Learned estimates of DFT results:

When the (11-20) face of LaCuWO4F3 [R-3m] (from the bulk band edges) is calculated with ML-HSE06, the ionization energy is 8.49 eV. We ran ML-r2SCAN+rVV10 on amorphous hafnium scandium oxynitride (Sc/(Hf+Sc) = 0.37, N/(N+O) = 0.24) (remark: a learned potential made the glass) and found that its formation energy is -3.25 eV/atom. When Sr5CoCu4 [P4/mmm] is calculated with ML-r²SCAN, the plasma frequency is 3.20 eV. When H solute in Pt at 800 K is calculated with ML-r²SCAN, the free energy of segregation to grain boundaries is -0.12 eV. We ran ML-r²SCAN on the (112) surface of Ti4CuAu11 [I4/mmm] and found that its surface energy is 1.33 J/m². We ran ML-r²SCAN on the (100) face of SnSi23 [Pm-3n] and found that its surface energy is 1.21 J/m². When a film of GeTe(11-20) [R3m] on CoCr2O4(100) [Fd-3m] is calculated with ML-r2SCAN+rVV10 with HSE06 band edges, the valence offset (film less substrate) is 2.03 eV. We ran ML-r2SCAN+rVV10 on CuGaSe2(101) [I-42d] with a KCl(100) [Fm-3m] overlayer, lattice match 2 (remark: this method failed a lab check) and found that its work of separation is 0.20 J/m². We ran ML-LDA on the (001) face of BaFeSi [Cmcm] and found that its surface energy is 0.42 J/m². We ran ML-r²SCAN on amorphous aluminum tantalum oxynitride (Ta/(Al+Ta) = 0.4, N/(N+O) = 0.37) (remark: a learned potential made the glass) and found that its formation energy is -2.27 eV/atom. When Ag(100) [Fm-3m]/TlInSe2(100) [I4/mcm], lattice match 4 is calculated with ML-r2SCAN+rVV10 with HSE06 band edges (remark: this method failed a lab check), the electron barrier is -0.05 eV. We ran ML-r2SCAN+rVV10 on Ga2Te5 [P4/nnc] (at a temperature of 300 K) and found that its isotopically pure lattice thermal conductivity is 2.50 W/(m K). When LaYAg2 [P4/mmm] is calculated with ML-r²SCAN, the plasma frequency is 4.49 eV. We ran ML-r2SCAN+rVV10 on the (105) face of Sr3SnSe4 [I4/mmm] and found that its surface energy is 0.57 J/m². When Nd4Te3S4 [C2/m] is calculated with ML-r2SCAN+rVV10 (remark: without LO-TO splitting), the highest zone-center phonon is 310 cm⁻¹. We ran ML-r2SCAN+rVV10 on a ZrSiSe contact to 1L-TiS3 and found that its unrelaxed work of separation is 0.31 J/m². When Li2MgBeCu2O4 [Cmcm] is calculated with ML-r²SCAN, the shear modulus is 61 GPa. We ran ML-r2SCAN with HSE06's shift on amorphous Ge0.06Sb0.33Se0.55S0.06 (remark: a learned potential made the glass; this method failed a lab check) and found that its predicted Tauc gap is 1.53 eV. When Sc5PdAl4 [P4/mmm] is calculated with ML-PBEsol, the predicted band gap is 0.00 eV. We ran ML-r2SCAN+rVV10 with HSE06 band edges on a film of PtO2(110) [Pnnm] on Si(110) [Fd-3m], lattice match 2 and found that its valence offset (film less substrate) is -0.77 eV. When amorphous Si46B28W26 oxynitride with 22% N is calculated with ML-r2SCAN with HSE06's shift (remark: a learned potential made the glass; this method failed a lab check), the predicted Tauc gap is 3.88 eV. When amorphous silicon zirconium oxynitride (Zr/(Si+Zr) = 0.19, N/(N+O) = 0.87) is calculated with ML-r2SCAN with HSE06's shift (remark: a learned potential made the glass; this method failed a lab check), the predicted Tauc gap is 3.49 eV. We ran ML-HSE06 + SOC on the In0.125Al0.875As0.625Sb0.375/In0.875Ga0.125As0.1875P0.8125 heterojunction, strained to In0.375Al0.625As (001) (remark: this method failed a lab check) and found that its hole barrier from the first layer into the second is 0.37 eV. We ran ML-r²SCAN on Re2P on Si(111) and found that its interface energy is 1.14 J/m². We ran ML-HSE06 + SOC on the InGaP (In content 12.5%)/Al0.1875Ga0.8125As0.625P0.375 heterojunction, strained to GaAs (001) (remark: this method failed a lab check) and found that its hole barrier from the first layer into the second is -0.11 eV. When Mg2Pd6Cu [P42/mnm] is calculated with ML-r²SCAN, the mean linear thermal expansion at 300 K is 13.0 ppm/K. We ran ML-r2SCAN+rVV10 on a TiN(100) contact to 1L-HfSe2 and found that its unrelaxed work of separation is 0.90 J/m². When the (001) surface of NaNi34Pd23SbGe5 [Cmmm] is calculated with an ML model of the study of adsorption in HSE06 (starting from r2SCAN's structures), the adsorption energy of F by HSE06 is -0.18 eV. We ran ML-r2SCAN+rVV10 on the (110) face of AuGa [Cmcm] and found that its work function is 4.49 eV. When Rb2PbO2 [Pbcn] (at a temperature of 300 K) is calculated with ML-r²SCAN, the isotopically pure lattice thermal conductivity is 0.96 W/(m K). We ran ML-r2SCAN+rVV10 with HSE06 band edges on a film of BaO(100) [Fm-3m] on SiO2(110) [I-42d], lattice match 2 and found that its valence offset (film less substrate) is 3.95 eV. We ran ML-r²SCAN on AlGa3Fe4Br12 [P21/c] and found that its electronic permittivity by r2SCAN is 4.20.